ML estimates for materials that may not exist (not first-principles results).

Hg0.0625Mg0.9375Se0.625Te0.375–HgCdSe (Hg content 18.75%) heterointerface on CdSe0.6875Te0.3125(001) by ML-HSE06 + spin-orbit coupling (remark: this method failed a lab check) → barrier height for electrons going from Hg0.0625Mg0.9375Se0.625Te0.375 to Hg0.1875Cd0.8125Se -1.32 eV
GaAs–Hg0.1875Zn0.8125S0.6875Se0.125Te0.1875 heterointerface on GaAs(001) by ML-HSE06 + spin-orbit coupling (remark: this method failed a lab check) → barrier height for electrons going from GaAs to Hg0.1875Zn0.8125S0.6875Se0.125Te0.1875 -0.19 eV
Zn0.0625Mg0.9375S0.5625Se0.4375–In0.6875Ga0.3125As0.5P0.5 heterointerface on In0.25Ga0.75As(001) by ML-HSE06 + spin-orbit coupling (remark: this method failed a lab check) → barrier height for electrons going from Zn0.0625Mg0.9375S0.5625Se0.4375 to In0.6875Ga0.3125As0.5P0.5 -0.85 eV
GaAsSb (Sb content 25%)–AlAsSb (Sb content 37.5%) heterointerface on InP(001) by ML-HSE06 + spin-orbit coupling (remark: this method failed a lab check) → barrier height for electrons going from GaAs0.75Sb0.25 to AlAs0.625Sb0.375 0.50 eV